compound  symmetry  method  VB spin-splitting coefficient α [eV Å]
monoclinic C6CoK2N6Na  #14  ML-r²SCAN with spin–orbit coupling  0.000
rhombohedral O12PdRb2Te3  #166  ML-r²SCAN with spin–orbit coupling  0.000
cubic O4Ti3  #217  ML-r²SCAN with spin–orbit coupling  0.000
monoclinic KO6Sr2Tc  #14  ML-r²SCAN with spin–orbit coupling  0.000